Rough figures, taken from calculations and perturbed at random.

For CaF₂(110) deposited on CaCN₂(011̄2), the conduction band offset of CaF₂ with respect to CaCN₂ expected from approximate r²SCAN+rVV10 with HSE06 band edges is 0.00 eV.
Question: For Ge substituting for Al, Ga or In at the In₀.₅Al₀.₅As/In₀.₅Ga₀.₅As(001) interface (1.44 × 10¹⁴ atoms per square centimeter), what is the partitioning energy (bulk In₀.₅Al₀.₅As minus bulk In₀.₅Ga₀.₅As) in approximate HSE06 hybrid DFT? Answer: 0.1 eV.
As for H_i at the In₀.₅Ga₀.₅As/InP(001) heterointerface (1.43 × 10¹⁴ atoms per square centimeter), the energy of segregation to the interface from within InP with approximate r2SCAN meta-GGA comes out at -0.04 eV.
In approximate HSE06 hybrid DFT, the energy of segregation to the interface from within GaAs associated with the AlAs/GaAs(001) heterojunction with an interfacial Se_As defect (1.56 × 10¹⁴ atoms per square centimeter) is -0.10 eV.
At the approximate r²SCAN with HSE06 band edges level, the ΦBn for the Pd/Si(110) interface is about 0.72 eV.
According to approximate r2SCAN meta-GGA, the work of separation with slabs frozen at the interface geometry for HfTi on top of a-SiO₂ (remark: a learned potential made the glass) equals 3.44 J/m^2.
With approximate r2SCAN meta-GGA, the (0/-1) defect level above the top of the valence band for Be on Ga's site next to In on Ga's site in β-Ga2O3 (C2/m) is about 0.1 eV.
Result for migration of the Au interstitial in rutile germanium dioxide (P4₂/mnm, tetragonal, 3+ charge state), approximate HSE06 hybrid DFT level, migration energy along [0 0 1]: about 0.88 eV.
The predicted conduction band offset of GaAs with respect to GaAs₀.₈₁₂₅P₀.₁₈₇₅ for GaAs0.8125P0.1875/GaAs on GaAs(110), using approximate HSE06 with spin–orbit coupling, is about -0.55 eV.
